Surrogate-model predictions

{"compound": "cubic diamond (C)", "system": "nearest-neighbour configuration of S at a site normally held by C and a single Se atom replacing C", "method": "ML-estimated HSE06", "remark": "shallow levels aren't counted", "+1/0 level, VBM-referenced [eV]": 2.83}
{"compound": "monoclinic HfO2", "space_group": "P21/c", "system": "Ag on Hf's site next to Al on Hf's site", "method": "estimated HSE06", "remark": "shallow levels aren't counted", "energy of the -2/-3 transition above the valence band top [eV]": 2.26}
{"compound": "wurtzite GaN", "system": "Al at a site normally held by Ga as a nearest neighbour of a single Cu atom replacing Ga", "method": "surrogate HSE06", "remark": "shallow levels aren't counted", "0/-1 level, VBM-referenced [eV]": 0.71}
{"compound": "alpha-Al2O3", "space_group": "R-3c", "system": "As_O-Ge_Al complex", "method": "ML-predicted HSE06", "remark": "shallow levels aren't counted", "transition level for +1/0 relative to the VBM [eV]": 2.8}